Surrogate-model predictions

Q: What does surrogate r²SCAN+rVV10 give for Nb(110)/Mg(10$\bar{1}$0)?
A: The work of separation W$_{sep}$ is 2.5 J m-2.

Q: What does surrogate r²SCAN+rVV10 give for Ti$_{3}$AlN(110)/perovskite CaSnO$_{3}$(010) (remark: this method failed a lab check: work of separation)?
A: The work of separation W$_{sep}$ is 4.6 J m-2.

Task: estimate the surrogate r²SCAN+rVV10 result for Si(100)/BaHCl(001).
Answer: work of separation W$_{sep}$ 0.4 J m-2

Task: estimate the surrogate r²SCAN+rVV10 result for La$_{2}$BiO$_{2}$(103)/NbSi$_{2}$(0001).
Answer: work of separation W$_{sep}$ 1.7 J m-2

Task: estimate the surrogate r²SCAN+rVV10 result for Li$_{2}$AgSb(110)/ScN(100).
Answer: work of separation W$_{sep}$ 0.7 J m-2

Task: estimate the surrogate r²SCAN+rVV10 result for Pnma NiSi(011) on Fm-3m Rh(100).
Answer: work of separation W$_{sep}$ 4.8 J m-2

Task: estimate the surrogate r²SCAN+rVV10 result for TaSb$_{2}$(001)/SrSb$_{2}$O$_{6}$(10$\bar{1}$1) (remark: this method failed a lab check: work of separation).
Answer: work of separation W$_{sep}$ 3.1 J m-2

Q: What does surrogate r²SCAN+rVV10 give for Fm-3m YSe(100) on P63/mmc MnTe(10-10) (remark: this method failed a lab check: work of separation)?
A: The work of separation W$_{sep}$ is 0.7 J m-2.

Task: estimate the surrogate r²SCAN+rVV10 result for TiTe$_{2}$(0001)/Ca$_{4}$P$_{2}$O(110) (remark: this method failed a lab check: work of separation).
Answer: work of separation W$_{sep}$ 0.5 J m-2

Q: What does surrogate r²SCAN+rVV10 give for Ba$_{2}$CaWO$_{6}$(101)/SrY$_{2}$O$_{4}$(100)?
A: The work of separation W$_{sep}$ is 1.2 J m-2.

Task: estimate the surrogate r²SCAN+rVV10 result for R3m ZrCl2(0001) on C2/c ZnSiO3(010).
Answer: work of separation W$_{sep}$ 0.3 J m-2

Q: What does surrogate r²SCAN+rVV10 give for ScGe(111)/NdPt$_{2}$(110)?
A: The work of separation W$_{sep}$ is 2.8 J m-2.

Task: estimate the surrogate r²SCAN+rVV10 result for R-3 ScCl3(0001) on P63mc AlN(0001)B.
Answer: work of separation W$_{sep}$ 0.5 J m-2

Task: estimate the surrogate r²SCAN+rVV10 result for tetragonal YSi$_{2}$(001)/Ge(100) (remark: this method failed a lab check: work of separation).
Answer: work of separation W$_{sep}$ 2.3 J m-2

Task: estimate the surrogate r²SCAN+rVV10 result for Fm-3m LiCl(100) on P4/nmm LaOCl(001).
Answer: work of separation W$_{sep}$ 0.2 J m-2

Q: What does surrogate r²SCAN+rVV10 give for LiNbO$_{2}$(0001)/hexagonal GaN(11$\bar{2}$0)?
A: The work of separation W$_{sep}$ is 1.4 J m-2.

Task: estimate the surrogate r²SCAN+rVV10 result for RuAl(100)/Ta$_{4}$N$_{5}$(001).
Answer: work of separation W$_{sep}$ 5.8 J m-2

Q: What does surrogate r²SCAN+rVV10 give for ZrTe(10$\bar{1}$0)/Cu$_{2}$CdGeTe$_{4}$(001) (remark: this method failed a lab check: work of separation)?
A: The work of separation W$_{sep}$ is 0.4 J m-2.

Task: estimate the surrogate r²SCAN+rVV10 result for HoHg(110)/SrZnF$_{4}$(001) (remark: this method failed a lab check: work of separation).
Answer: work of separation W$_{sep}$ 1.5 J m-2

Q: What does surrogate r²SCAN+rVV10 give for tetragonal YSi$_{2}$(101)/Ag$_{3}$Sn(001)?
A: The work of separation W$_{sep}$ is 1.7 J m-2.

Q: What does surrogate r²SCAN+rVV10 give for RbYS$_{2}$(0001)/MgTe$_{2}$(110)?
A: The work of separation W$_{sep}$ is 0.3 J m-2.

Task: estimate the surrogate r²SCAN+rVV10 result for SrO(110) covered by Pt$_{3}$Sn(111) (remark: this method failed a lab check: a work of adhesion's change between two substrates).
Answer: work of separation W$_{sep}$ 1.6 J m-2

Task: estimate the surrogate r²SCAN+rVV10 result for Fe(100)/ScRh$_{3}$(111).
Answer: work of separation W$_{sep}$ 4 J m-2

Q: What does surrogate r²SCAN+rVV10 give for Ti$_{3}$AlN(110)/Ru$_{2}$Si(100)?
A: The work of separation W$_{sep}$ is 6.3 J m-2.